Please note that all values here are machine-learned estimates of the indicated method's results, not actual calculations or measurements. Some random noise has been added.

We report the estimated HSE06 binding energy E_b for neutral defects (positive if bound) for a V(Te)-Au(i) pair in zinc-blende ZnTe as 3.0 eV.
Next is an O–Nb defect pair (O_i–Nb_Be) in wurtzite beryllium oxide, where estimated HSE06 puts the E_bind (isolated defects minus complex) for neutral defects at 6.0 eV.
The estimated HSE06 prediction for the E_bind (neutral pair from neutral constituents, positive = bound) of a nearest-neighbor Cl_i–C_i pair in anatase (titanium dioxide) is 2.9 eV.
The table lists the estimated HSE06 pairing energy for neutral defects (> 0 is attractive) for a complex of a substitutional Ba impurity at the Al site and a substitutional F impurity at the O site in θ-Al₂O₃ (C2/m, No. 12) as 6.03 eV.
What does estimated HSE06 give for the pair binding energy (energy released on pairing) for neutral pair from neutral constituents of a N–Se defect pair (N$_{\mathrm{i}}$–Se$_{\mathrm{Te}}$) in CdTe (cadmium telluride)? 0.4 eV.
This section concerns the Ag–Ru complex (Ag_i–Ru_i) in quartz-type germanium dioxide, whose binding energy E_b (energy released on pairing) for neutral pair from neutral constituents in estimated HSE06 is 0.8 eV.
For the bismuth-hydrogen pair (Bi_Zn–H_Te) in Te1 Zn1 (F-43m), the binding energy E_b (neutral pair from neutral constituents, positive means attraction) at the estimated HSE06 level of theory is about 2.2 eV.
For a system consisting of a W–vacancy defect pair (W_i–V_O) in beta-Ga2O3, the estimated HSE06 E_b for neutral pair from neutral constituents (positive if bound) is about 2.63 eV.
Property: binding energy Eb (neutral defects, positive means attraction); system: the lithium-hafnium pair (Liᵢ–Hfᵢ) in beta-trisilicon tetranitride; estimated HSE06 value: 0.9 eV.
